Estimates from a network trained on simulations for real and hypothetical materials.

amorphous Sn43Zn25W21As11 oxide was studied in ML-r²SCAN+rVV10 (remark: a learned potential made the glass), where its density equals 6.17 g/cm³.
Ag1 K5 O2 S1 (P31m) was studied in ML-r2SCAN, where its electronic permittivity equals 3.07.
The (103) surface of HoNi10Si2 (P4/nmm) was studied in ML-r2SCAN, where its work function equals 4.35 eV.
The (110) facet of Pu5 Te2 (C2/c) was studied in ML-r2SCAN, where its surface energy equals 0.77 J/m².
Within ML-r2SCAN, Ni2 Sr2 Zn1 (C2/m) is found to have a plasma frequency of 2.92 eV.
Within ML-PBEsol, La1 Th1 (C2/c) is found to have an estimated band gap of 0.00 eV.
Within ML-r2SCAN, a-Pd–Mo–B (66 at.% Pd, 15 at.% Mo and 19 at.% B) (remark: a learned potential made the glass) is found to have a formation energy of -0.07 eV/atom.
B1 C4 N4 Na1 (Fd-3m) was studied in ML-r2SCAN, where its energy of formation equals -0.05 eV per atom.
amorphous Sn88B12 oxynitride with 39% N was studied in ML-r²SCAN+rVV10 (remark: a learned potential made the glass), where its density equals 6.07 g/cm³.
bilayer LiSnPO3Cl(OH) was studied in ML-r²SCAN+rVV10 (remark: this method failed a lab check), where its work of separation equals 0.468 J/m².
Al1 Ca2 Ge1 Zn4 (Cmcm) was studied in ML-r2SCAN, where its bulk modulus equals 60 GPa.
Within ML-r²SCAN+rVV10 with HSE06 band edges, the point defect Mn(In) in As4 Ga1 In3 (P-43m) (in the growth limit that most favours this defect) (remark: further charges may be stable) is found to have a formation energy with Fermi level in mid gap of 0.72 eV.